Approximate values from a learned model for materials that may not exist

cubic ZnBeSe2 (#218)
functional: ML-DFT (r2SCAN)
max. longitudinal piezo coefficient d: 1 pC/N

orthorhombic SrPdO3 (#20), (110) surface plane
functional: ML-DFT (r2SCAN)
estimated surface bandgap E_g: 0.9 eV

Pt3Cu2Au3B (P-62m)
functional: ML-DFT (r2SCAN)
E: 110 GPa

Ca3Al12Zn2O24 (Pmn21)
functional: ML-DFT (r2SCAN)
energy separation between the two highest valence bands: 0.00 eV

tetragonal CuMg28MnO32 (#123)
functional: ML-r2SCAN+U
elastic constant C33: 291 GPa

triclinic Li9Lu3Sb2As6P6 (#2)
functional: ML-r2SCAN + SOC
spin splitting of the conduction band: 0 meV

GeF2 (Pnma)
functional: ML-r2SCAN+rVV10
band-gap shift per unit pressure: -14 meV/GPa

orthorhombic In6GaAg10Ir3 (#71)
functional: ML-DFT (r2SCAN)
mean imaginary part of the interband dielectric function from 800 to 2500 nm: 44

InSb/In0.375Al0.625As0.625Sb0.375 interface, coherently strained to (110)-oriented GaSb
functional: ML-HSE06 + SOC
estimated bandgap of InSb: 0.12 eV

Ia-3 Pr2O3(110) with a Pbcn MgNb2O6(100) overlayer
functional: ML-r2SCAN+rVV10 with HSE06 band edges
remark: 4f levels left out
CBM of MgNb2O6 relative to Pr2O3: -0.7 eV

tetragonal Sc2CoAl4Ge2 (#139)
functional: ML-DFT (r2SCAN)
imaginary part of the interband dielectric function at 1.5 eV: 19

monoclinic Na2Nb3Cl9 (#12)
functional: ML-DFT (r2SCAN)
DOS effective mass m*_DOS (holes): 6 m_0

rhombohedral Ca2SrWO6 (#148), (0001) surface plane
functional: ML-DFT (r2SCAN)
average surface stress (f_xx + f_yy)/2 (positive in tension): 0.2 N/m

monoclinic B3TiSbO9 (#4)
functional: ML-r2SCAN shifted to the HSE06 gap
Abbe number: 32

hexagonal Zr6PtIn2 (#189)
functional: ML-DFT (r2SCAN)
first (lowest) plasmon energy: 15 eV

tetragonal Pt2VAl (#123)
functional: ML-DFT (r2SCAN)
volume-specific absorption cross-section σ_abs/V of a small sphere in H₂O (400–700 nm): 11 μm²/μm³

tetragonal palladium sulfide (PdS) (#84)
functional: ML-DFT (r2SCAN)
elastic constant C44: 32 GPa

tetragonal AsIn2S4 (#87)
functional: ML-r2SCAN+rVV10 shifted to the HSE06 gap
index of refraction at 589 nm for light polarized perpendicular to the c-axis: 3.2

monoclinic ordered In0.75Ga0.25BiSe3 (#11), gold replacing selenium (AuSe), under the most favorable growth conditions for the defect
functional: ML-r2SCAN+rVV10 with HSE06 band edges
remark: further charges may be stable
defect formation energy at the valence band maximum (q = +2): 0.4 eV

triclinic Ta12Ti4NbMo3PdRh3 (#2)
functional: ML-DFT (r2SCAN)
estimated E_gap with SO coupling: 0.0 eV

rhombohedral HoRhF6 (#148)
functional: ML-hybrid DFT (HSE06)
remark: 4f levels left out
estimated E_g^dir: 4.5 eV

rhombohedral LaBa8Pd6 (#148)
functional: ML-DFT (r2SCAN)
E_coh per atom: 3.5 eV/atom

CaThIn (P63mc)
functional: ML-DFT (r2SCAN)
ρ × λ (best axis): 61 ×10⁻¹⁶ Ω m²

BaPrInTiO6 (P4mm)
functional: ML-DFT (r2SCAN)
volume per atom: 13 Å3/atom

triclinic Ag2VSe6 (#2)
functional: ML-r2SCAN+rVV10
maximum phonon gap: 28 cm-1

monoclinic Li2ZnSnS4 (#4)
functional: ML-DFT (r2SCAN)
integrated molar absorption coefficient of the strongest IR band: 399 km/mol

tetragonal Ba4Bi2Se (#107)
functional: ML-r2SCAN+rVV10 shifted to the HSE06 gap
refractive index at 589 nm for light polarized along c: 3.7

orthorhombic Ca3NiAu2 (#65)
functional: ML-DFT (r2SCAN)
Fermi-level density of states g(E_F) in the presence of SOC: 0.58 per eV per atom

monoclinic Ba2Ta2O7 (#12), (010) surface plane
functional: ML-DFT (r2SCAN)
filled surface-state level above E_v: 0.18 eV

chalcopyrite-type CuPN2, calcium replacing copper (CaCu)
functional: ML-r2SCAN with HSE06 band edges
remark: further charges may be stable
charge-state transition level (0/+1) under the CBM: 0.0 eV

HfNb4S8 (P63/mmc)
functional: ML-DFT (r2SCAN)
vibrational free energy F_vib at T = 600 K: -85 meV/atom

tetragonal Mg2Au4GaSn (#123)
functional: ML-DFT (r2SCAN)
Θ_D: 140 K